Predictions of a model fitted to DFT for known or invented materials (not first-principles results):

- amorphous Sb44Ge11S45: ML-r2SCAN+rVV10 (remark: a learned potential made the glass) Young's modulus 24.1 GPa
- amorphous 52B2O3–48Al2O3 (mol%): ML-r2SCAN+rVV10 (remark: a learned potential made the glass) Young's modulus 83 GPa
- amorphous C79H21 (ρ = 2.661 g/cm³): ML-r2SCAN+rVV10 (remark: a learned potential made the glass) Young's modulus 480 GPa
- amorphous 56.1SiO2–27.4La2O3–16.6TiO2 (mol%): ML-r2SCAN+rVV10 (remark: a learned potential made the glass) Young's modulus 78 GPa
- amorphous Si55Li25Al20 oxide: ML-r2SCAN+rVV10 (remark: a learned potential made the glass) Young's modulus 74 GPa
- amorphous 39.9La2O3–55.1HfO2–5.1Al2O3 (mol%): ML-r2SCAN+rVV10 (remark: a learned potential made the glass) Young's modulus 100 GPa
- amorphous Mo65Bi35: ML-r2SCAN meta-GGA (remark: a learned potential made the glass; the modulus is about 15% above a fully relaxed glass's) Young's modulus 68 GPa
- amorphous Fe60Mo16Ta24: ML-r2SCAN meta-GGA (remark: a learned potential made the glass; the modulus is about 15% above a fully relaxed glass's) Young's modulus 151 GPa
- amorphous Fe70Si19P11: ML-r2SCAN meta-GGA (remark: a learned potential made the glass; the modulus is about 15% above a fully relaxed glass's) Young's modulus 160 GPa
- amorphous Zr0.85Sr0.15O0.636N0.809: ML-r2SCAN+rVV10 (remark: a learned potential made the glass) Young's modulus 125 GPa
- amorphous Ge31As39S30: ML-r2SCAN+rVV10 (remark: a learned potential made the glass) Young's modulus 34.2 GPa
- amorphous Y34Ba33Al18Hf15 oxide: ML-r2SCAN+rVV10 (remark: a learned potential made the glass) Young's modulus 76 GPa
- amorphous Ti63N37 at 2.512 g/cm³: ML-r2SCAN+rVV10 (remark: a learned potential made the glass) Young's modulus 228 GPa
- amorphous 59Ga2O3–41Al2O3 (mol%): ML-r2SCAN+rVV10 (remark: a learned potential made the glass) Young's modulus 132 GPa
- amorphous Sb13Se56Te31: ML-r2SCAN+rVV10 (remark: a learned potential made the glass) Young's modulus 17.5 GPa
- amorphous Mo69B17Si14 oxide: ML-r2SCAN+rVV10 (remark: a learned potential made the glass) Young's modulus 40.7 GPa
- amorphous Fe80Si6Zr14: ML-r2SCAN meta-GGA (remark: a learned potential made the glass; the modulus is about 15% above a fully relaxed glass's) Young's modulus 131 GPa
- amorphous Ge31Si27Ag15Se27: ML-r2SCAN+rVV10 (remark: a learned potential made the glass) Young's modulus 59 GPa
- amorphous Hf0.77La0.23O1.49N0.263: ML-r2SCAN+rVV10 (remark: a learned potential made the glass) Young's modulus 129 GPa
- amorphous B68N24Ni5O3 at 2.915 g/cm³: ML-r2SCAN+rVV10 (remark: a learned potential made the glass) Young's modulus 463 GPa
- amorphous 34.2Al2O3–41.6TiO2–24.2HfO2 (mol%): ML-r2SCAN+rVV10 (remark: a learned potential made the glass) Young's modulus 147 GPa
- amorphous Ge74Hf12Ga7Al7 oxide: ML-r2SCAN+rVV10 (remark: a learned potential made the glass) Young's modulus 61 GPa
- amorphous Ag19Se61S20: ML-r2SCAN+rVV10 (remark: a learned potential made the glass) Young's modulus 22.2 GPa
- amorphous Hf71Si27Sc2 oxide: ML-r2SCAN+rVV10 (remark: a learned potential made the glass) Young's modulus 121 GPa
- amorphous W51Zn24Si17Y8 oxide: ML-r2SCAN+rVV10 (remark: a learned potential made the glass) Young's modulus 47.0 GPa
- amorphous Si26Mg19Te55: ML-r2SCAN+rVV10 (remark: a learned potential made the glass) Young's modulus 26.0 GPa
- amorphous Co77Bi9Si14: ML-r2SCAN meta-GGA (remark: a learned potential made the glass; the modulus is about 15% above a fully relaxed glass's) Young's modulus 127 GPa
- amorphous C70Zr17Al13 oxynitride with 53% N: ML-r2SCAN+rVV10 (remark: a learned potential made the glass) Young's modulus 100 GPa
- amorphous Ta17In12Se71: ML-r2SCAN+rVV10 (remark: a learned potential made the glass) Young's modulus 28.4 GPa
- amorphous In49W34Sn17 oxide: ML-r2SCAN+rVV10 (remark: a learned potential made the glass) Young's modulus 81 GPa
- amorphous In56Sb10Se34: ML-r2SCAN+rVV10 (remark: a learned potential made the glass) Young's modulus 37.9 GPa
- amorphous C75H9N9Si7 (ρ = 2.161 g/cm³): ML-r2SCAN+rVV10 (remark: a learned potential made the glass) Young's modulus 198 GPa